Surrogate-model predictions

Compound; Symmetry; System; Functional; Result
diamond cubic Si; Fd-3m; Au on Si's site next to Au on Si's site; estimated HSE06; association energy for Au_Si(-1) + Au_Si(0) → Au_Si–Au_Si(-1) 1.57 eV
monoclinic HfO2; -; substitutional niobium on the hafnium sublattice beside bromine on the oxygen site; ML-predicted HSE06; Fermi-level-dependent binding energy at the host's own trapped hole's level -0.53 eV
SiGe, ordered as zinc blende (the real alloy is random); -; Al on Ge's site next to B on Si's site; surrogate HSE06; pair binding energy for a Fermi level at the conduction band's bottom -0.44 eV
4H-SiC; P63mc; S at a C site next to interstitial Cl; ML-predicted HSE06; binding energy for E_F pinned at the conduction band's bottom 0.75 eV